Surrogate-model predictions

monoclinic HfO2 (P21/c), K on Hf's site next to Si on Hf's site
functional: ML-HSE06 hybrid DFT
remark: shallow levels aren't counted
(+1/0) defect level above the top of the valence band: 0.98 eV

4H-carborundum (P6<sub>3</sub>mc, No. 186), (N<sub>Si</sub>–O<sub>C</sub>) defect complex
functional: ML-estimated HSE06 hybrid DFT
E<sub>b</sub> for N<sub>Si</sub><sup>0</sup> + O<sub>C</sub><sup>+1</sup> → (N<sub>Si</sub>-O<sub>C</sub>)<sup>+1</sup> (positive if bound): 3.44 eV